Estimates from a network trained on simulations

| Compound | Space group | Functional | Result |
|---|---|---|---|
| Zr3AgIn2 | P4/mmm | ML-r2SCAN meta-GGA | bulk modulus K 103 GPa |
| Mo<sub>9</sub>TaS<sub>20</sub> | P1, triclinic | ML-HSE06 hybrid DFT | ion-clamped dielectric constant 12 |